Estimates, from a fitted model

compound | ML-estimated band gap energy [eV]
CsFeSe2 = 0.99
PtZr1.8Hf0.2Se9 = 0.96
FeSbSe2Br = 1.20
Dy0.1VBi0.9O4 = 2.66
In5C3N = 0.89
BeMnF6 = 3.41
Na2CuPtO4 = 1.33
Ni3Te0.96Se0.04O6 = 2.68
Nb1.9Ta0.1PbO6 = 3.14
Li2CaGeSe4 = 2.49
Nb2Bi4O11 [P-1] = 2.71
Ba3BPSe1.75S5.25 = 2.76
Ba2YNb0.9Ta0.1O6 = 3.83
YBrO4 = 4.69
CsPb2Cl0.9Br4.1 = 3.80
Cu7GeS5I = 1.74
Sm0.97Dy0.03VO4 = 3.66
Sr0.75Te0.25B6 = 1.47
Pb2ZnCu2(SN)2 = 1.00
Ba6Dy3TlS12 = 2.60
La2O2Zn2OS2 = 3.30
Rb2SrSb2O7 = 3.36
LiIn0.97Ga0.03Se2 = 2.71
Li2Ni0.3Pt0.7Sn3S8 = 1.34
TmInO3 = 3.75
In4PbS7 = 1.80
Mn0.8Mg0.2S = 2.71
Al2SnOF6 = 5.35
CsAg3B2Te5 [Cmcm] = 1.74
NaCsEuAlH7 = 2.46
HfS0.93Se1.07 [P-3m1] = 1.49
Ba3Nd0.04Er1.96P4S16 = 3.30